formula & symmetry & functional & enthalpy of formation [eV/atom] \\
\hline
Li₂Ti₇N₈ & P-3m1 & ML-r2SCAN & -1.8 \\
Ca₁₈Sn₆W₁₀S₃N₁₅ & Cmc2₁ & ML-r2SCAN & -1.1 \\
TbFeAl₂ & Amm2 & ML-r2SCAN & -0.3 \\
ErCo₃Ga₂ & P6₃/mmc & ML-r2SCAN & -0.3 \\
KCaCoH6 & F-43m & ML-r2SCAN & -0.4 \\
Mg4SiBH3O9 & P63 & ML-r2SCAN & -2.5 \\
Rb₁₀BaSr₂Cl₁₄ & C2/m & ML-r2SCAN+rVV10 & -2.4 \\
Zr₅ZnSi₃ & I4/m & ML-r2SCAN & -0.8 \\
CaN & C2/m & ML-r2SCAN+rVV10 & -0.9 \\
ordered Mg₀.₄Zn₀.₆Be₃Te₄ & P1 & ML-HSEsol & -0.5 \\
H₁₄C₁₄N₉ & P-1 & ML-r2SCAN+rVV10 & 0.1 \\
Rh₂CrSn & I4/mmm & ML-r2SCAN & -0.4 \\